Q: What does ML-DD-RSH-CAM with spin-orbit coupling give for Li2SiS3 (space group P61)?
A: The predicted electronic band gap is 5.06 eV.

Task: estimate the ML-DFT-PBEsol result for the Y-Ni-Ag compound Y2NiAg2 (space group I4/mmm).
Answer: electrical resistivity at 300 K 16.0 μΩ·cm

Task: estimate the ML-G0W0 with spin-orbit coupling result for Tl2SnBr6 (space group I4/m).
Answer: predicted electronic band gap 3.03 eV

Task: estimate the ML-DFT (r2SCAN) result for CuGeAsTe (space group R3m).
Answer: electrical resistivity at 300 K 51 μΩ·cm

Q: What does ML-r2SCAN with HSE06 band edges give for a Ga antisite on the Ca site in calcium gallium nitride Ca3Ga2N4 (space group C2/c) (remark: further charges may be stable)?
A: The (0/+) donor level above the valence band is 2.10 eV.

Q: What does ML-r2SCAN+rVV10 give for the Au-Cu-Sn compound Au2CuSn (space group F-43m)?
A: The predicted electronic band gap is 0.00 eV.

Task: estimate the ML-HSE06 with spin–orbit coupling result for the InxGa1−xP (x = 0.5625)/Al0.8125Ga0.1875As0.5625P0.4375 interface, strained to Si0.90625Sn0.09375 (110) (remark: this method failed a lab check).
Answer: band offset VBM(first layer) − VBM(second layer) 0.28 eV

Q: What does ML-hybrid DFT (HSE06) give for Br at the Te position in potassium sodium indium telluride KNaIn2Te4 (space group Pnnm) (remark: further charges may be stable)?
A: The (0/+) donor level above the valence band is 1.46 eV.

Task: estimate the ML-DFT (r2SCAN) result for the lanthanum silver gold germanide LaAgAuGe2 (space group I-4m2).
Answer: Drude plasma energy ħΩ_p 4.55 eV

Q: What does ML-DFT (r2SCAN) give for VOF3 (space group Pc)?
A: The low-frequency dielectric constant is 6.31.

Task: estimate the ML-DFT (r2SCAN) result for the Mg-Pd-Ga compound Mg3Pd4Ga (space group R-3m).
Answer: Drude plasma energy ħΩ_p 6.90 eV

Q: What does ML-hybrid DFT (HSE06) give for BaMnSi2Sn2O9 (space group P4mm)?
A: The predicted electronic band gap is 2.68 eV.

Q: What does ML-DFT (r2SCAN) give for NiSb/4H-SiC(0001)?
A: The interface energy per unit area is 1.57 J m⁻².

Q: What does an ML model of the study of adsorption in HSE06+D4 (starting from r2SCAN's structures) give for a (10-1) slab of vanadium titanium nitride V5TiN6 (space group C2/m)?
A: The adsorption energy ΔE_H calculated with HSE06+D4 is 0.03 eV.

Q: What does ML-r2SCAN+rVV10 give for the Pd2Si(10-10) [P-62m]/BaMoO4(001) [I41/a] interface (remark: this method failed a lab check)?
A: The work of separation W_sep is 0.84 J m⁻².

Q: What does ML-r2SCAN+rVV10 give for two-layer AlTe (remark: this method failed a lab check)?
A: The ideal work of separation is 0.215 J m⁻².

Task: estimate the ML-DFT (r2SCAN) result for the (10-1) surface of Li2In2Te3 (space group C2/m).
Answer: ionization potential (IP) 5.04 eV

Q: What does ML-DFT (r2SCAN) give for the indium silver selenide In5AgSe7 (space group Pc)?
A: The E_form is -0.62 eV/atom.

Q: What does ML-DFT (r2SCAN) give for YLu3Zr4O12F4 (space group P-1) (at 300 K)?
A: The isotope-pure lattice thermal conductivity (LTC) is 3.5 W/(m·K).

Q: What does an ML model of a dielectric-dependent hybrid with spin–orbit coupling give for Sr0.5Ba0.5Zr0.75Ti0.25O3/NaNbO3 on NaTaO3(001) (remark: this method failed a lab check)?
A: The band offset CBM(second layer) − CBM(first layer) is -1.05 eV.

Q: What does ML-DFT (r2SCAN) give for the Y-Mg compound YMg (space group Pm-3m)?
A: The Drude plasma energy ħΩ_p is 3.90 eV.

Q: What does ML-r2SCAN+U give for FeIO4 (space group P2/c)?
A: The shear modulus of elasticity is 48.5 GPa.

Q: What does ML-DFT (r2SCAN) give for a solid solution of tin in titanium at a temperature of 900 K?
A: The free energy change per solute atom on segregation from the bulk to grain boundaries is -0.23 eV.

Task: estimate the ML-DFT (r2SCAN) result for a (131) slab of Ti-Zn compound TiZn2 (space group Cmmm).
Answer: E_ads of OH (r2SCAN) -1.99 eV